| compound | space group | case | functional | remark | result |
|---|---|---|---|---|---|
| AlB2(0001) [P6/mmm]/BP(100) [F-43m] | - | - | ML-r2SCAN+rVV10 with HSE06 band edges | this method failed a lab check | electron barrier height 1.13 eV |
| Rb2PbCl6(100) [Fm-3m] covered by MgNb2O6(010) [Pbcn] | - | - | ML-r2SCAN+rVV10 with HSE06 band edges | - | barrier height for holes going from MgNb2O6 to Rb2PbCl6 -0.19 eV |
| WS2(0001) [P63/mmc] covered by GaSe(0001) [P-6m2] | - | - | ML-r2SCAN+rVV10 with HSE06 band edges | - | barrier height for holes going from GaSe to WS2 -0.01 eV |
| DyCoC2 | Amm2 | (110) surface | ML-r2SCAN meta-GGA | - | surface energy 1.86 J/m^2 |